To the reader: each result here is what a machine-learned model estimates the named functional would give, not a calculation or measurement. Some random noise has been added.

As for a complex of lithium on the aluminum site and bromine on the nitrogen site in wurtzite aluminum nitride, the binding energy (positive if they attract) (between neutral defects) with surrogate hybrid DFT (HSE06) comes out at 6.5 eV.
The surrogate hybrid DFT (HSE06) binding energy (neutral pair from neutral constituents, energy released on pairing) for a H-on-Sb substitution adjacent to a Ta interstitial in zinc blende GaSb is 1.85 eV.
The entry for fluorine-site hydrogen neighboring fluorine-site antimony (H_{F}–Sb_{F}) in cubic calcium difluoride (Fm-3m, cubic) records the surrogate hybrid DFT (HSE06) pair binding energy (positive = bound) for neutral defects as 1.3 eV.
According to surrogate hybrid DFT (HSE06), the binding energy (positive if they attract) (between neutral defects) for a complex of zirconium in an interstitial position and manganese in an interstitial position in alpha-aluminum(III) oxide equals 0.58 eV.
If you need the binding energy for neutral pair from neutral constituents (positive if bound) for the chlorine–vacancy complex (Cl$_{S}$–V$_{S}$) in zinc blende ZnS (F$\bar{4}$3m), surrogate hybrid DFT (HSE06) gives 1.6 eV.
The pair binding energy for a pair of adjacent defects in ML MoTe2 comprising Nb on the Te sublattice and an adsorbed C atom (remark: all defects neutral), according to surrogate hybrid DFT (HSE06), is 2.27 eV.
